tetragonal Ge1 O8 Zr3 in I-42m, oxygen vacancy diffusion, ion charge: -2, path: the easiest by ML-r2SCAN on a learned potential's paths → migration barrier 0.63 eV
triclinic Cd1 Li2 Se6 Y2 in P1, interstitial lithium diffusion, ion charge: 1, path: the easiest by ML-r2SCAN+rVV10 on a learned potential's paths → migration barrier 0.36 eV
monoclinic Cr1 N3 Ti2 in C2/m, nitrogen vacancy diffusion, path: the easiest by ML-r2SCAN on a learned potential's paths → migration barrier 2.87 eV
orthorhombic As1 P4 Zr7 in Pmma, interstitial arsenic diffusion, path: the easiest by ML-r2SCAN on a learned potential's paths → migration barrier 1.33 eV